However they are worded, all statements below give machine-learned estimates of the named method's results, not calculations or measurements. Some random noise has been added.

ML-HSE | a pair made of interstitial palladium and strontium-site boron in antiferrodistortive SrTiO3 | binding energy Eb (neutral defects, positive means attraction) | 2.36 eV
Evaluating the binding energy (positive if they attract) (between neutral defects) for the P–Hf complex (PZr–HfZr) in monoclinic zirconia with ML-HSE gives 0.3 eV.
Within ML-HSE, the association energy (energy released on pairing, with all species neutral) for the Y-on-W substitution adjacent to a single C atom replacing S in monolayer WS<sub>2</sub> comes to 1.00 eV.
The ML-HSE result for the binding energy of the complex (positive = bound) for neutral pair from neutral constituents of Ni on In's site next to interstitial Pt in CuAu-I ordered InGaAs2 (P-4m2, an ordered alloy) is 1.06 eV.
If you need the defect-pair binding energy (all species neutral, positive for attraction) for the first-neighbour pair formed by a vacancy left by a missing W atom and Ru substituting for W in monolayer WS<sub>2</sub>, ML-HSE gives 0.4 eV.
For a defect pair of H replacing P and a C interstitial in zinc-blende GaP (F-43m, #216), the complex binding energy for neutral pair from neutral constituents (> 0 is attractive) expected from ML-HSE is 3.4 eV.
